Values estimated by a neural network for possibly hypothetical materials (not simulated directly):

Si0.78125Ge0.21875/Sn0.40625Ge0.59375 on Ge(001) by ML-HSE06 + SOC (remark: this method failed a lab check) → VBO (Si0.78125Ge0.21875 − Sn0.40625Ge0.59375) -0.8 eV
AlCd3At6Br (P-6) by ML-r2SCAN+rVV10 → B_0 15 GPa
NaAlNb(PO4)3 (R3c) by ML-DFT-r2SCAN → hole effective mass m_h* 2.7 m_0
W on ZnO(000-1) by ML-DFT-r2SCAN → interfacial energy 0.0 J m-2
Cu4Mn3SbTi8O24 (No. 146), neutral vacancy on the oxygen sublattice (V_O), oxygen chemical potential at its upper limit by ML-DFT-r2SCAN → defect formation enthalpy ΔH_f 4.0 eV
BaSr2Ag2 (No. 11) by ML-DFT-PBEsol → estimated VBM–CBM gap 0.0 eV
cubic DyH2(110)/tetragonal CuAlTe2(110) by ML-r2SCAN+rVV10 with HSE06 band edges (remark: this method failed a lab check; 4f levels left out) → electron Schottky barrier 1.0 eV
amorphous K51Sn25Al16Ga8 oxide by ML-r2SCAN+rVV10 (remark: a learned potential made the glass) → ρ 3.9 g/cc